Fm-3m Cu(100) on R-3 ZnSnF6(01-12) was studied in ML-r2SCAN+rVV10 (remark: this method failed a lab check), where its work of separation equals 0.45 J m⁻².
Within an ML model of a learned potential, a-Mg0.54Si0.3Al0.16O1.38 is found to have a ρ of 2.75 g cm⁻³.
Within ML-r²SCAN, USc4S10 in I4/m is found to have a CBM effective mass of 8.2 m₀.
Within ML-r2SCAN+rVV10, a neutral selenium vacancy in RhMnSe4 in P2/m, #10 (Se-rich) is found to have a formation energy E_f of 1.51 eV.